monoclinic strontium pyrovanadate (C2/m), silicon dopant on a vanadium site
functional: ML-DFT-HSE06
remark: further charges may be stable
transition level above valence band (+1/0): 1.0 eV

NiTe2/single-layer Bi2Se3
functional: ML-r²SCAN+rVV10
unrelaxed work of separation: 0.3 J/m²

amorphous Si56Ti31Al13 oxide
functional: ML-DFT-r2SCAN
remark: a learned potential made the glass
estimated gap with tail states: 3.2 eV

cubic Sr3Sc21In8P8 (Pm-3m), (110) surface plane
functional: ML-DFT-r2SCAN
work function: 3.0 eV

cubic Pb2HoAl3O8 (Pn-3m)
functional: ML-r²SCAN0
remark: 4f levels left out
estimated band gap: 5.5 eV

orthorhombic In2P3N7 (Cmc21), (010) surface plane
functional: ML-DFT-r2SCAN
ionization energy: 5.8 eV

tetragonal SrCuSeF (P4/nmm), (201) surface plane, from the bulk band edges
functional: ML-DFT-HSE06
ionization energy: 4.2 eV

amorphous Zn72C28 oxide
functional: ML-r²SCAN+rVV10
remark: a learned potential made the glass
Young's modulus: 78 GPa

orthorhombic YNiSn (Pnma), (010) surface plane
functional: ML-DFT-r2SCAN
adsorption energy of H by r2SCAN: -1.0 eV

B-doped Ru at 400 K
functional: ML-DFT-r2SCAN
free energy of segregation to grain boundaries: -1.7 eV

a-ZrO2–Mn3Mo interface
functional: ML-DFT-r2SCAN
remark: a learned potential made the glass
unrelaxed work of separation: 2.9 J/m²

Mn2(SO4)3 (P-1)
functional: ML-r²SCAN+U, with HSE06's ε∞
static dielectric constant: 7